HfSiO4–NbTc interface by ML-r²SCAN (remark: a learned potential made the glass) → unrelaxed work of separation 1.94 J m⁻²
Al2O3–InZn interface, with 4.5 interfacial O atoms per nm² by ML-r²SCAN (remark: a learned potential made the glass) → unrelaxed work of separation 2.46 J m⁻²
Be3Ti on amorphous SiO2 by ML-r²SCAN (remark: a learned potential made the glass) → unrelaxed work of separation 2.53 J m⁻²
ZrO2–MnSi interface by ML-r²SCAN (remark: a learned potential made the glass) → unrelaxed work of separation 1.39 J m⁻²